ML-DD-RSH-CAM predicts that Zn on the Hg site (Zn_Hg) in rhombohedral HgCd₂O₃ [R3̄m, rhombohedral] (remark: further charges may be stable) has a (-/0) CTL above the VBM of 2.30 eV.
ML-DFT-HSE06 gives interstitial O (Oᵢ) in rhombohedral LiBeAsO₄ [R3, rhombohedral] (remark: further charges may be stable) a (-/0) CTL above the VBM of 3.68 eV.
ML-DFT-HSE06 gives F vacancy in C18H6F6N2O4 [P21/c] (remark: further charges may be stable) a (-/0) CTL above the VBM of 2.85 eV.
ML-r2SCAN with HSE06 band edges gives Sc vacancy in Y4Sc7Al4InO24 [R-3] (remark: further charges may be stable) a (-/0) CTL above the VBM of 1.26 eV.
ML-r2SCAN with HSE06 band edges predicts that Ti on the Al site (Ti_Al) in monoclinic Co₂Al₄O₉ [C2/m, monoclinic] (remark: further charges may be stable) has a (-/0) CTL above the VBM of 4.14 eV.
ML-DFT-HSE06 gives Hg on Cu's site in AgCu3O2 [R-3m] (remark: further charges may be stable) a (-/0) CTL above the VBM of 1.60 eV.
ML-r2SCAN with HSE06 band edges predicts that V on Zr's site in Ba6SrZr(BO3)6 [R-3] (remark: further charges may be stable) has a (-/0) CTL above the VBM of 2.83 eV.
ML-r2SCAN with HSE06 band edges predicts that N on the Si site (N_Si) in SrGa₂Si₂O₈ feldspar (remark: further charges may be stable) has a (-/0) CTL above the VBM of 3.55 eV.
ML-r2SCAN with HSE06 band edges predicts that C on the P site (C_P) in monoclinic Sr₃Al₂P₄ [C2/c, monoclinic] (remark: further charges may be stable) has a (-/0) CTL above the VBM of 0.45 eV.
ML-r2SCAN with HSE06 band edges predicts that Li on Ca's site in Ca3Al2Si3O12 [Ia-3d] (remark: further charges may be stable) has a (-/0) CTL above the VBM of 1.73 eV.
ML-DFT-HSE06 gives O on F's site in AlOF [Pmmn] (remark: further charges may be stable) a (-/0) CTL above the VBM of 2.28 eV.
ML-r2SCAN with HSE06 band edges predicts that P on the O site (P_O) in rhombohedral Nb₃P₃SeO₂ [R3̄m, rhombohedral] (remark: further charges may be stable) has a (-/0) CTL above the VBM of 0.30 eV.
ML-r2SCAN with HSE06 band edges gives H vacancy in Na2Sn(NH2)6 [R-3] (remark: further charges may be stable) a (-/0) CTL above the VBM of 2.69 eV.
ML-r2SCAN with HSE06 band edges predicts that S on the Cl site (S_Cl) in monoclinic (H₃O)₂SnCl₆·8H₂O [P2₁/c, monoclinic] (remark: further charges may be stable) has a (-/0) CTL above the VBM of 2.72 eV.
ML-r2SCAN with HSE06 band edges gives interstitial H in MgMoO4 [C2/m] (remark: further charges may be stable) a (-/0) CTL above the VBM of 4.84 eV.
ML-DFT-HSE06 predicts that F on the O site (F_O) in trigonal BaSr₂MgSi₂O₈ [P3̄m1, trigonal] (remark: further charges may be stable) has a (-/0) CTL above the VBM of 5.53 eV.
ML-r2SCAN with HSE06 band edges predicts that a missing Bi atom (v_Bi) in rhombohedral YBiMg₂O₆ [R3, rhombohedral] (remark: further charges may be stable) has a (-/0) CTL above the VBM of 2.37 eV.
ML-r2SCAN with HSE06 band edges gives C on the O site (C_O) in triclinic La₄Zr₃O₁₂ [P1, triclinic] (remark: further charges may be stable) a (-/0) CTL above the VBM of 2.98 eV.
ML-r2SCAN with HSE06 band edges gives Si on the P site (Si_P) in orthorhombic ordered Ga₀.₂Al₀.₈P [Imm2, orthorhombic] (remark: further charges may be stable) a (-/0) CTL above the VBM of 0.60 eV.
ML-DFT-HSE06 predicts that Fe on the Sc site (Fe_Sc) in rhombohedral Ba₃Sc₄O₉ [R3̄m, rhombohedral] (remark: further charges may be stable) has a (-/0) CTL above the VBM of 3.23 eV.
ML-r2SCAN with HSE06 band edges gives Co on the Al site (Co_Al) in monoclinic YAl₇N₈ [Cm, monoclinic] (remark: further charges may be stable) a (-/0) CTL above the VBM of 2.09 eV.
ML-r2SCAN+rVV10 with HSE06 band edges predicts that I on Se's site in AgScP2Se6 [P-31c] (remark: further charges may be stable) has a (-/0) CTL above the VBM of 1.24 eV.
ML-DD-RSH-CAM predicts that N on the O site (N_O) in triclinic Bi₆Ti₃TeO₁₈ [P1, triclinic] (remark: further charges may be stable) has a (-/0) CTL above the VBM of 2.19 eV.